Values estimated by a neural network for possibly hypothetical materials (not simulated directly).

1. amorphous SiO2/HfO2 with an oxide layer of 50% Gd and 50% Sc: ML-r2SCAN (remark: a learned potential made the glass; this method failed a lab check; the HfO2 is largely crystalline) threshold shift -0.30 V
2. Hf(0001)/monolayer Sb2Te3 contact: ML-r2SCAN+rVV10 with HSE06 band edges (remark: this method failed a lab check) electron barrier -0.2 eV
3. NaCd2CoRu4O12 (space group R-3m, rhombohedral): ML-HSE06 estimated band gap 0.7 eV
4. NbNi3/BAs(001) metal-semiconductor junction: ML-r2SCAN interface energy 1.1 J/m²